Task: estimate the ML-r2SCAN result for the a-SiO₂/a-HfO₂ heterostructure with a ternary oxide interlayer of 75 cation% In and 25 cation% Hg (remark: a learned potential made the glass; this method failed a lab check; the HfO2 is largely crystalline).
Answer: threshold shift -0.423 V

Task: estimate the ML-r2SCAN result for the a-SiO₂/a-HfO₂ heterostructure with a ternary oxide interlayer of 75 cation% Pa and 25 cation% V (remark: a learned potential made the glass; this method failed a lab check; the HfO2 is largely crystalline).
Answer: threshold shift -0.258 V

Q: What does ML-r2SCAN give for the a-SiO₂/a-HfO₂ heterostructure with a ternary oxide interlayer of 75 cation% U and 25 cation% Te (remark: a learned potential made the glass; this method failed a lab check; the HfO2 is largely crystalline)?
A: The threshold shift is -0.391 V.

Task: estimate the ML-r2SCAN result for a-SiO₂/a-HfO₂ (V oxide layer) (remark: a learned potential made the glass; this method failed a lab check; the HfO2 is largely crystalline).
Answer: threshold shift -0.233 V